the Al₀.₉₃₇₅Ga₀.₀₆₂₅As₀.₈₁₂₅P₀.₁₈₇₅/GaAs heterojunction on In₀.₂₅Al₀.₇₅As(001) was studied in ML-HSE06 + SOC (remark: this method failed a lab check), where its conduction-band edge of GaAs above that of Al₀.₉₃₇₅Ga₀.₀₆₂₅As₀.₈₁₂₅P₀.₁₈₇₅ equals -0.15 eV.
the Zn₀.₄₃₇₅Mg₀.₅₆₂₅S₀.₂₅Se₀.₇₅/Si₀.₁₅₆₂₅Ge₀.₈₄₃₇₅ heterojunction on Ge(001) was studied in ML-HSE06 + SOC (remark: this method failed a lab check), where its conduction-band edge of Si₀.₁₅₆₂₅Ge₀.₈₄₃₇₅ above that of Zn₀.₄₃₇₅Mg₀.₅₆₂₅S₀.₂₅Se₀.₇₅ equals -0.15 eV.
Within ML-HSE06 + SOC, the In₀.₂₅Al₀.₅Ga₀.₂₅N/In₀.₃₇₅Ga₀.₆₂₅N heterojunction on GaN(0001) (remark: this method failed a lab check) is found to have a conduction-band edge of In₀.₃₇₅Ga₀.₆₂₅N above that of In₀.₂₅Al₀.₅Ga₀.₂₅N of -0.80 eV.
the GaAs₀.₇₅P₀.₂₅/In₀.₉₃₇₅Ga₀.₀₆₂₅As heterojunction on GaAs(001) was studied in ML-HSE06 + SOC (remark: this method failed a lab check), where its conduction-band edge of In₀.₉₃₇₅Ga₀.₀₆₂₅As above that of GaAs₀.₇₅P₀.₂₅ equals -0.73 eV.
the In₀.₀₆₂₅Al₀.₉₃₇₅N/In₀.₂₅Al₀.₃₇₅Ga₀.₃₇₅N heterojunction on GaN(0001) was studied in ML-HSE06 + SOC (remark: this method failed a lab check), where its conduction-band edge of In₀.₂₅Al₀.₃₇₅Ga₀.₃₇₅N above that of In₀.₀₆₂₅Al₀.₉₃₇₅N equals -1.25 eV.
the AlAs₀.₃₁₂₅Sb₀.₆₈₇₅/In₀.₁₂₅Al₀.₈₇₅As₀.₁₂₅Sb₀.₈₇₅ heterojunction on In₀.₂₅Al₀.₇₅As(001) was studied in ML-HSE06 + SOC (remark: this method failed a lab check), where its conduction-band edge of In₀.₁₂₅Al₀.₈₇₅As₀.₁₂₅Sb₀.₈₇₅ above that of AlAs₀.₃₁₂₅Sb₀.₆₈₇₅ equals -0.03 eV.
the In₀.₃₇₅Ga₀.₆₂₅Sb/GaSb heterojunction on GaSb(001) was studied in ML-HSE06 + SOC (remark: this method failed a lab check), where its conduction-band edge of GaSb above that of In₀.₃₇₅Ga₀.₆₂₅Sb equals 0.13 eV.
Within ML-HSE06 + SOC, the GaAs₀.₀₆₂₅P₀.₉₃₇₅/Hg₀.₅Zn₀.₅S₀.₈₇₅Se₀.₁₂₅ heterojunction on GaAs(110) (remark: this method failed a lab check) is found to have a conduction-band edge of Hg₀.₅Zn₀.₅S₀.₈₇₅Se₀.₁₂₅ above that of GaAs₀.₀₆₂₅P₀.₉₃₇₅ of -0.91 eV.
Within ML-HSE06 + SOC, the InP/ZnSe₀.₃₇₅Te₀.₆₂₅ heterojunction on InP(001) (remark: this method failed a lab check) is found to have a conduction-band edge of ZnSe₀.₃₇₅Te₀.₆₂₅ above that of InP of 0.70 eV.
Within ML-HSE06 + SOC, the Si₀.₈₇₅Ge₀.₁₂₅/Si₀.₉₆₈₇₅Ge₀.₀₃₁₂₅ heterojunction on Si₀.₅Ge₀.₅(001) (remark: this method failed a lab check) is found to have a conduction-band edge of Si₀.₉₆₈₇₅Ge₀.₀₃₁₂₅ above that of Si₀.₈₇₅Ge₀.₁₂₅ of -0.08 eV.
In0.625Al0.25Ga0.125P/In0.5Al0.5As0.3125P0.6875 on GaAs(001) was studied in ML-HSE06 + SOC (remark: this method failed a lab check), where its conduction-band edge of In₀.₅Al₀.₅As₀.₃₁₂₅P₀.₆₈₇₅ above that of In₀.₆₂₅Al₀.₂₅Ga₀.₁₂₅P equals -0.02 eV.
Within ML-HSE06 + SOC, the InAs/In₀.₆₈₇₅Ga₀.₃₁₂₅P heterojunction on InP(110) (remark: this method failed a lab check) is found to have a conduction-band edge of In₀.₆₈₇₅Ga₀.₃₁₂₅P above that of InAs of 0.34 eV.
the AlAs₀.₉₃₇₅P₀.₀₆₂₅/InP heterojunction on GaAs(001) was studied in ML-HSE06 + SOC (remark: this method failed a lab check), where its conduction-band edge of InP above that of AlAs₀.₉₃₇₅P₀.₀₆₂₅ equals -0.28 eV.
Within ML-HSE06 + SOC, the In₀.₂₅Ga₀.₇₅As₀.₁₈₇₅P₀.₈₁₂₅/In₀.₆₈₇₅Ga₀.₃₁₂₅As₀.₃₁₂₅P₀.₆₈₇₅ heterojunction on AlAs₀.₇₅P₀.₂₅(001) (remark: this method failed a lab check) is found to have a conduction-band edge of In₀.₆₈₇₅Ga₀.₃₁₂₅As₀.₃₁₂₅P₀.₆₈₇₅ above that of In₀.₂₅Ga₀.₇₅As₀.₁₈₇₅P₀.₈₁₂₅ of -0.40 eV.
Within ML-HSE06 + SOC, the Zn₀.₁₈₇₅Mg₀.₈₁₂₅Se₀.₃₇₅Te₀.₆₂₅/AlAs₀.₂₅Sb₀.₇₅ heterojunction on GaSb(001) (remark: this method failed a lab check) is found to have a conduction-band edge of AlAs₀.₂₅Sb₀.₇₅ above that of Zn₀.₁₈₇₅Mg₀.₈₁₂₅Se₀.₃₇₅Te₀.₆₂₅ of -0.03 eV.
the In₀.₇₅Ga₀.₂₅P/In₀.₆₈₇₅Al₀.₁₂₅Ga₀.₁₈₇₅As heterojunction on InP(001) was studied in ML-HSE06 + SOC (remark: this method failed a lab check), where its conduction-band edge of In₀.₆₈₇₅Al₀.₁₂₅Ga₀.₁₈₇₅As above that of In₀.₇₅Ga₀.₂₅P equals -0.31 eV.
the In₀.₆₂₅Ga₀.₃₇₅As₀.₇₅Sb₀.₂₅/In₀.₃₁₂₅Al₀.₆₈₇₅As₀.₂₅Sb₀.₇₅ heterojunction on GaAs(001) was studied in ML-HSE06 + SOC (remark: this method failed a lab check), where its conduction-band edge of In₀.₃₁₂₅Al₀.₆₈₇₅As₀.₂₅Sb₀.₇₅ above that of In₀.₆₂₅Ga₀.₃₇₅As₀.₇₅Sb₀.₂₅ equals 0.45 eV.
the InP/AlAs₀.₃₁₂₅Sb₀.₆₈₇₅ heterojunction on InP(110) was studied in ML-HSE06 + SOC (remark: this method failed a lab check), where its conduction-band edge of AlAs₀.₃₁₂₅Sb₀.₆₈₇₅ above that of InP equals 0.49 eV.
Within ML-HSE06 + SOC, the In₀.₆₂₅Ga₀.₃₇₅As/In₀.₈₇₅Al₀.₁₂₅P heterojunction on InAs(001) (remark: this method failed a lab check) is found to have a conduction-band edge of In₀.₈₇₅Al₀.₁₂₅P above that of In₀.₆₂₅Ga₀.₃₇₅As of 0.59 eV.
Within ML-HSE06 + SOC, Al0.125Ga0.875As/Al0.75Ga0.25As on In0.0625Ga0.9375P(001) (remark: this method failed a lab check) is found to have a conduction-band edge of Al₀.₇₅Ga₀.₂₅As above that of Al₀.₁₂₅Ga₀.₈₇₅As of -0.30 eV.
the Al₀.₄₃₇₅Ga₀.₅₆₂₅As/In₀.₀₆₂₅Al₀.₉₃₇₅As₀.₃₁₂₅P₀.₆₈₇₅ heterojunction on GaAs₀.₈₇₅Sb₀.₁₂₅(001) was studied in ML-HSE06 + SOC (remark: this method failed a lab check), where its conduction-band edge of In₀.₀₆₂₅Al₀.₉₃₇₅As₀.₃₁₂₅P₀.₆₈₇₅ above that of Al₀.₄₃₇₅Ga₀.₅₆₂₅As equals -0.48 eV.
Within ML-HSE06 + SOC, the GaN/Mg₀.₂₅Cd₀.₀₆₂₅Zn₀.₆₈₇₅O heterojunction on ZnO(0001) (remark: this method failed a lab check) is found to have a conduction-band edge of Mg₀.₂₅Cd₀.₀₆₂₅Zn₀.₆₈₇₅O above that of GaN of -0.16 eV.
In0.125Ga0.875As0.3125Sb0.6875/In0.25Al0.75As0.3125Sb0.6875 on GaSb(001) was studied in ML-HSE06 + SOC (remark: this method failed a lab check), where its conduction-band edge of In₀.₂₅Al₀.₇₅As₀.₃₁₂₅Sb₀.₆₈₇₅ above that of In₀.₁₂₅Ga₀.₈₇₅As₀.₃₁₂₅Sb₀.₆₈₇₅ equals 0.76 eV.
the In₀.₀₆₂₅Al₀.₉₃₇₅N/Al₀.₆₈₇₅Ga₀.₃₁₂₅N heterojunction on AlN(0001) was studied in ML-HSE06 + SOC (remark: this method failed a lab check), where its conduction-band edge of Al₀.₆₈₇₅Ga₀.₃₁₂₅N above that of In₀.₀₆₂₅Al₀.₉₃₇₅N equals -0.09 eV.
Within ML-HSE06 + SOC, the Zn₀.₃₁₂₅Cd₀.₆₈₇₅Se/In₀.₂₅Al₀.₇₅Sb heterojunction on GaSb(001) (remark: this method failed a lab check) is found to have a conduction-band edge of In₀.₂₅Al₀.₇₅Sb above that of Zn₀.₃₁₂₅Cd₀.₆₈₇₅Se of 1.10 eV.
Al0.4375Ga0.5625N/In0.25Ga0.75N on GaN(0001) was studied in ML-HSE06 + SOC (remark: this method failed a lab check), where its conduction-band edge of In₀.₂₅Ga₀.₇₅N above that of Al₀.₄₃₇₅Ga₀.₅₆₂₅N equals -1.17 eV.
In0.4375Ga0.5625As0.375Sb0.625/AlSb on In0.125Al0.875Sb(001) was studied in ML-HSE06 + SOC (remark: this method failed a lab check), where its conduction-band edge of AlSb above that of In₀.₄₃₇₅Ga₀.₅₆₂₅As₀.₃₇₅Sb₀.₆₂₅ equals 1.03 eV.
Within ML-HSE06 + SOC, In0.875Ga0.125As/Ge on GaAs(110) (remark: this method failed a lab check) is found to have a conduction-band edge of Ge above that of In₀.₈₇₅Ga₀.₁₂₅As of 0.45 eV.
Within ML-HSE06 + SOC, the In₀.₉₃₇₅Al₀.₀₆₂₅As/AlSb heterojunction on GaSb(001) (remark: this method failed a lab check) is found to have a conduction-band edge of AlSb above that of In₀.₉₃₇₅Al₀.₀₆₂₅As of 1.33 eV.
In0.5Ga0.5As/In0.625Al0.375As0.875P0.125 on InP(001) was studied in ML-HSE06 + SOC (remark: this method failed a lab check), where its conduction-band edge of In₀.₆₂₅Al₀.₃₇₅As₀.₈₇₅P₀.₁₂₅ above that of In₀.₅Ga₀.₅As equals 0.38 eV.
Within ML-HSE06 + SOC, the AlN/In₀.₃₁₂₅Al₀.₁₈₇₅Ga₀.₅N heterojunction on GaN(0001) (remark: this method failed a lab check) is found to have a conduction-band edge of In₀.₃₁₂₅Al₀.₁₈₇₅Ga₀.₅N above that of AlN of -1.58 eV.
In0.5Ga0.5As/AlAs on InP(001) was studied in ML-HSE06 + SOC (remark: this method failed a lab check), where its conduction-band edge of AlAs above that of In₀.₅Ga₀.₅As equals 0.59 eV.